Predictions of a model fitted to DFT for possibly hypothetical materials (not first-principles results)

[ML-hybrid DFT (HSE06)] SiC in P63mc, Al on C's site (remark: further charges may be stable): acceptor ionization energy (0/-) = 2.03 eV
[ML-r²SCAN with HSE06 band edges] Cu3NbSe2S2 in Cmm2, As on Se's site (remark: further charges may be stable): acceptor ionization energy (0/-) = 0.77 eV
[ML-hybrid DFT (HSE06)] Bi2Se3 in P21/c, Bi on Se's site (remark: further charges may be stable): acceptor ionization energy (0/-) = 0.68 eV
[ML-hybrid DFT (HSE06)] BaLaMgNbO6 in No. 216, substitutional Al impurity at the Nb site (remark: further charges may be stable): acceptor ionization energy (0/-) = 0.71 eV
[ML-hybrid DFT (HSE06)] Al4BiSb3 in No. 121, substitutional Ru impurity at the Sb site (remark: further charges may be stable): acceptor ionization energy (0/-) = 0.37 eV
[ML-r²SCAN+rVV10 with HSE06 band edges] ordered Hg0.25Cd0.75Se in No. 115, vacancy on the Hg sublattice (remark: further charges may be stable): acceptor ionization energy (0/-) = 0.42 eV
[ML-r²SCAN with HSE06 band edges] TbPtSb in F-43m, Sn on Sb's site (remark: further charges may be stable; 4f levels left out): acceptor ionization energy (0/-) = 0.01 eV
[ML-DD-RSH-CAM] Sr3As14 in P21/c, Ge on As's site (remark: further charges may be stable): acceptor ionization energy (0/-) = 0.35 eV